crystal, space group, case, method, remark, result
"amorphous Ta₂O₅-TiO₂ (47.3 mol% TiO₂, balance Ta₂O₅)", -, -, ML-r²SCAN+rVV10, a learned potential made the glass, average nearest-neighbor bond length 1.95 angstrom
TlIF, I4/mmm, -, ML-r²SCAN+rVV10 shifted to the HSE06 gap, -, direct contribution to the absorption coefficient at 589 nm 0 per μm
NiPb₂Sb, P-3, -, ML-r²SCAN+rVV10, -, abs(P(EF)) 3 %
Ag₉ZnAl₂, P4/mmm, -, ML-DFT (r2SCAN), -, N(EF) 0.28 per eV per atom
LaY₂Mg₂Zr, Pmmn, -, ML-DFT (r2SCAN), -, unscreened plasma energy of the conduction electrons 2.6 eV
CaSnIrO₆, P-31c, -, ML-DFT (r2SCAN), -, gap to the next-higher conduction band in the same spin channel 0.0 eV
BAu₂Sb₂, P4/nmm, -, ML-DFT (r2SCAN), -, 650 nm reflectance 66 %
Ca2Cu2Mg3, C2/m, -, ML-DFT (r2SCAN), -, speed of sound (transverse waves) 2.8 km s⁻¹
Ca2Bi4P2O15, P312, at 300 K, ML-DFT (r2SCAN), -, median velocity of the phonons responsible for heat conduction 2.0 km s⁻¹
Hf₃Zn₂PdN₃, Amm2, -, ML-DFT (r2SCAN), -, N(EF) with SOC 0.23 per eV per atom
Ba₃Fe₂O₆, R-3c, -, ML-r²SCAN+U, -, spontaneous magnetization 0.00 T
CsPbKF6, P312, -, ML-r²SCAN shifted to the HSE06 gap+SOC, -, threshold energy for direct absorption of 1 per micrometer 5.8 eV